- YN [Fm-3m], Mg on Y's site: ML-HSE06 hybrid DFT (remark: further charges may be stable) transition level above valence band (0/-1) 0.00 eV
- CuZnC2O6 [P1], Cr-for-Zn substitution (CrZn): ML-HSE06 hybrid DFT (remark: further charges may be stable) transition level above valence band (0/-1) 3.86 eV
- ZnMg15S16 [P-42m], N-for-S substitution (NS): ML-HSE06 hybrid DFT (remark: further charges may be stable) transition level above valence band (0/-1) 1.16 eV
- Cd4ZnTe5 [R3m], Zn on Te's site: ML-r2SCAN with HSE06 band edges (remark: further charges may be stable) transition level above valence band (0/-1) 1.40 eV
- FeSeS [P2/m], Mn-for-Fe substitution (MnFe): ML-HSE06 hybrid DFT (remark: further charges may be stable) transition level above valence band (0/-1) 0.89 eV
- GeAsSe [C2/m], N on Se's site: ML-HSE06 hybrid DFT (remark: further charges may be stable) transition level above valence band (0/-1) 0.34 eV
- WSe2 (tungsten(IV) selenide) [P6_3/mmc], vanadium-for-W substitution: ML-HSE06 hybrid DFT (remark: further charges may be stable) transition level above valence band (0/-1) 0.22 eV
- Zn2SnO4 (dizinc stannate) [Cmmm], Ta-for-Zn substitution (TaZn): ML-r2SCAN with HSE06 band edges (remark: further charges may be stable) transition level above valence band (0/-1) 2.88 eV
- GdNbO4 (gadolinium orthoniobate) [P2/c], Hf-for-Gd substitution (HfGd): ML-r2SCAN with HSE06 band edges (remark: further charges may be stable) transition level above valence band (0/-1) 4.75 eV
- P-phase copper(I) tetrathiomolybdate, P-for-S substitution (PS): ML-r2SCAN+rVV10 with HSE06 band edges (remark: further charges may be stable) transition level above valence band (0/-1) 1.14 eV
- La2O2(SO4) (lanthanum oxysulphate) [C2/c], N-for-O substitution (NO): ML-DD-RSH-CAM (remark: further charges may be stable) transition level above valence band (0/-1) 3.18 eV
- spinel dimagnesium silicate, N-for-O substitution (NO): ML-r2SCAN with HSE06 band edges (remark: further charges may be stable) transition level above valence band (0/-1) 3.42 eV
- CuLaTeS [P2_1/c], Br-for-Te substitution (BrTe): ML-r2SCAN with HSE06 band edges (remark: further charges may be stable) transition level above valence band (0/-1) 1.26 eV
- RbCl3 [Pnma], Rb vacancy (VRb): ML-r2SCAN+rVV10 with HSE06 band edges (remark: further charges may be stable) transition level above valence band (0/-1) 1.39 eV
- ReBa2F8 [C2/m], Ba on the F site (BaF): ML-r2SCAN with HSE06 band edges (remark: further charges may be stable) transition level above valence band (0/-1) 3.55 eV
- AgAlSO [P6_3/mmc], F-for-O substitution (FO): ML-HSE06 hybrid DFT (remark: further charges may be stable) transition level above valence band (0/-1) 2.09 eV